Crystal, Space group, System, Method, Result
Na3SrB5O10, P-1, -, ML-r²SCAN, effective mass of holes 11.8 m0
benitoite-type BaO9Si4, -, -, ML-r²SCAN, effective mass of holes 2.51 m0
triclinic KNaO5Si2, "P-1, #2", -, ML-r2SCAN+rVV10, effective mass of holes 11.1 m0
monoclinic AgGe9SScSe10, "C2, #5", -, ML-r²SCAN, effective mass of holes 0.79 m0
monoclinic MnO9Sr3W2, "C2, #5", -, ML-r2SCAN+U, effective mass of holes 2.86 m0
monoclinic O26Sn7Ti6, "P2_1, #4", -, ML-r2SCAN+U, effective mass of holes 3.7 m0
tetragonal As4BeSn2Zn, "I-4, #82", -, ML-r2SCAN+rVV10, effective mass of holes 0.33 m0
rhombohedral FeMn2NbO6, "R3, #146", -, ML-r2SCAN+U, effective mass of holes 6.2 m0
triclinic H10N2O8Si13, "P-1, #2", -, ML-r2SCAN+rVV10, effective mass of holes 3.4 m0
trigonal Br7Sb3Te, "P3m1, #156", -, ML-r2SCAN+rVV10, effective mass of holes 2.32 m0
hexagonal CuDy3GeSe7, "P6_3, #173", -, ML-r²SCAN, effective mass of holes 0.93 m0
monoclinic O5RuS, "C2/c, #15", carriers: holes, "ML-HSE06 with spin-orbit coupling where it matters, averaged at 300 K, over all directions", average effective mass of holes with the HSE06 hybrid functional 0.61 m0
triclinic H18Hg14N2Ni2O14, "P-1, #2", -, ML-r2SCAN+U+rVV10, effective mass of holes 1.68 m0
trigonal Cl9Mg2MnRb3, "P-3m1, #164", -, ML-r2SCAN+U+rVV10, effective mass of holes 2.81 m0
Rb3CuF6, P-1, -, ML-r²SCAN, effective mass of holes 27.9 m0
Ge3Ba2Sb4, C2/c, -, ML-r2SCAN+rVV10, effective mass of holes 0.66 m0
triclinic C4H6AgN3O3S, "P-1, #2", -, ML-r2SCAN+rVV10, effective mass of holes 6.3 m0
C10H8Dy2N4O14Se, C2/c, -, ML-r2SCAN+rVV10, effective mass of holes 8.6 m0
monoclinic BaCaS4Ti, "P2_1/m, #11", -, ML-r2SCAN+rVV10, effective mass of holes 1.13 m0
cubic F6FeLa, "Fm-3m, #225", -, ML-r2SCAN+U, effective mass of holes 8.3 m0
rhombohedral GdO6Pb2W, "R-3m, #166", -, ML-r2SCAN+U, effective mass of holes 2.59 m0
tetragonal BaCl2H2Sn, "P4mm, #99", -, ML-r²SCAN, effective mass of holes 0.69 m0
cubic Ge3O12Sc2Sr3, "I23, #197", -, ML-r²SCAN, effective mass of holes 6.9 m0
tetragonal Cd2Mg2SeTe3, "P-4m2, #115", -, "ML-r2SCAN+rVV10, averaged at 300 K", average effective mass of holes 0.75 m0